Machine-learning estimates, not calculations

trigonal Er2O2Se (0001)/orthorhombic GeS (100) stack by ML-r2SCAN+rVV10 => interface separation energy 0.45 J/m²
orthorhombic Ag2BaSnSe4 (001)/tetragonal SrWO4 (101) stack by ML-r2SCAN+rVV10 => interface separation energy 0.37 J/m²
CuAu (101) on TiSi-ended Ti5Si3 (10−11) by ML-r2SCAN+rVV10 (remark: this method has passed no lab check, and failed one on pairs that react) => work of interfacial separation per unit area 3.16 J/m²
1T-PtTe2 (0001)/cubic Mo3Ga (100) stack by ML-r2SCAN+rVV10 => interface separation energy 2.41 J/m²
Fm-3m ThN(100) on Pm-3m HoRh(110) by ML-r2SCAN+rVV10 => interface separation energy 2.17 J/m²
CoAl (110) on TaC (110) by ML-r2SCAN+rVV10 (remark: this method has passed no lab check, and failed one on pairs that react) => work of interfacial separation per unit area 4.15 J/m²
cubic LaS (100)/cubic AgCl (110) stack by ML-r2SCAN+rVV10 (remark: this method failed a lab check: work of separation) => interface separation energy 1.34 J/m²
C2/m CuAl(001) on Pmc21 ScAlN2(110) [wurtzite (10-10)] by ML-r2SCAN+rVV10 (remark: this method failed a lab check: work of separation) => interface separation energy 1.95 J/m²
tetragonal GeO2 (100)/tetragonal Cu2CdSiTe4 (001) stack by ML-r2SCAN+rVV10 => interface separation energy 0.38 J/m²
cubic BP (110)/hexagonal NaO (10-10) stack by ML-r2SCAN+rVV10 => interface separation energy 1.35 J/m²
rhombohedral Ni3S2 (21-31)/tetragonal Ta2Si (101) stack by ML-r2SCAN+rVV10 => interface separation energy 2.96 J/m²
Pm-3m ScAl3(111) on I41/amd Sn(101) by ML-r2SCAN+rVV10 => interface separation energy 1.66 J/m²
α-Tl (10-11)/orthorhombic WTe2 (001) stack by ML-r2SCAN+rVV10 => interface separation energy 0.55 J/m²
D0a Cu3Al (001)/tetragonal ZnGeAs2 (110) stack by ML-r2SCAN+rVV10 (remark: this method failed a lab check: work of separation) => interface separation energy 1.5 J/m²
Ga (010) on LiYF4 (101) by ML-r2SCAN+rVV10 (remark: this method failed a lab check: a work of adhesion's change between two substrates) => work of interfacial separation per unit area 0.38 J/m²
Fm-3m BaTe(100) on Pbca HfO2(001) by ML-r2SCAN+rVV10 => interface separation energy 0.78 J/m²
δ-TaNi3 (010)/tetragonal Cs2HgO2 (101) stack by ML-r2SCAN+rVV10 (remark: this method failed a lab check: work of separation) => interface separation energy 1.27 J/m²
P63/mmc Cr2AlC(0001) on Pm-3m ScRh3(111) by ML-r2SCAN+rVV10 => interface separation energy 5.39 J/m²
cubic LaSe (100)/orthorhombic Mo2C (101) stack by ML-r2SCAN+rVV10 => interface separation energy 2.11 J/m²
H-phase Ti2AlN (0001)/TiO2 (101) [P42/mnm] stack by ML-r2SCAN+rVV10 (remark: this method failed a lab check: work of separation) => interface separation energy 3.61 J/m²
cubic V3Sn (100)/AlB2-type ThNi2 (0001) stack by ML-r2SCAN+rVV10 => interface separation energy 4.43 J/m²
Pm-3m BaZrO3(100) on Fd-3m Ge(100) by ML-r2SCAN+rVV10 => interface separation energy 1.47 J/m²
Cmcm NbB(010) on P-6m2 TaN(11-20) by ML-r2SCAN+rVV10 => interface separation energy 4 J/m²
hexagonal NbB2 (0001)/cubic CaTe (100) stack by ML-r2SCAN+rVV10 (remark: this method failed a lab check: work of separation) => interface separation energy 1.43 J/m²
defect chalcopyrite ZnAl2Se4 (001)/orthorhombic AgCuS (010) stack by ML-r2SCAN+rVV10 => interface separation energy 1.12 J/m²
P41212 Ti5Si4(101) on P3121 BiPO4(10-10) by ML-r2SCAN+rVV10 (remark: this method failed a lab check: work of separation) => interface separation energy 1.81 J/m²
Cu (111) on LiYF4 (101) by ML-r2SCAN+rVV10 (remark: this method failed a lab check: a work of adhesion's change between two substrates) => work of interfacial separation per unit area 0.43 J/m²
α-Ti2Se (100)/tetragonal Nb4O5 (100) stack by ML-r2SCAN+rVV10 => interface separation energy 3.78 J/m²
P-4m2 CdZnTe2(100) [zincblende (110)] on Fdd2 Ag2O3(010) by ML-r2SCAN+rVV10 => interface separation energy 1.96 J/m²
orthorhombic In4Te3 (010)/cubic ScAuSn (110) stack by ML-r2SCAN+rVV10 => interface separation energy 0.99 J/m²
cubic IrP3 (110)/cubic NaCl (110) stack by ML-r2SCAN+rVV10 => interface separation energy 0.85 J/m²
Tl (0001) on Ta2C (01−12) by ML-r2SCAN+rVV10 (remark: this method has passed no lab check, and failed one on pairs that react) => work of interfacial separation per unit area 2.09 J/m²